ML-r²SCAN+rVV10 gives amorphous Te0.58Ti0.38Mg0.04O1.96 (remark: a learned potential made the glass) a Young's modulus of 60 GPa. ML-r²SCAN+rVV10 gives amorphous B0.69Mg0.31O1.34 (remark: a learned potential made the glass) a Young's modulus of 65 GPa. ML-r²SCAN+rVV10 predicts that amorphous Hf0.48Zr0.34Ti0.18Ox (remark: a learned potential made the glass) has a Young's modulus of 141 GPa. ML-r2SCAN meta-GGA gives Ca0.67Mg0.15Co0.12Pd0.06 glass (remark: a learned potential made the glass; the modulus is about 15% above a fully relaxed glass's) a Young's modulus of 22.1 GPa. ML-r²SCAN+rVV10 gives amorphous Te0.77Si0.16S0.07 (remark: a learned potential made the glass) a Young's modulus of 17.2 GPa. ML-r²SCAN+rVV10 gives amorphous Si71Te24Al5 oxide (remark: a learned potential made the glass) a Young's modulus of 57 GPa. ML-r²SCAN+rVV10 gives amorphous Ta52Ba28Si13Zr7 oxide (remark: a learned potential made the glass) a Young's modulus of 68 GPa. ML-r²SCAN+rVV10 predicts that amorphous Y0.52Al0.48Ox (remark: a learned potential made the glass) has a Young's modulus of 121 GPa. ML-r²SCAN+rVV10 predicts that amorphous P0.72In0.19Hf0.09O2.26 (remark: a learned potential made the glass) has a Young's modulus of 58 GPa. ML-r²SCAN+rVV10 gives amorphous Ge31As15Se54 (remark: a learned potential made the glass) a Young's modulus of 21.1 GPa. ML-r²SCAN+rVV10 predicts that amorphous B-Si (22 at.% Si, balance B, ρ = 2.572 g/cm³) (remark: a learned potential made the glass) has a Young's modulus of 271 GPa. ML-r²SCAN+rVV10 gives amorphous Al0.76Ge0.15Mg0.05Si0.04Ox (remark: a learned potential made the glass) a Young's modulus of 143 GPa.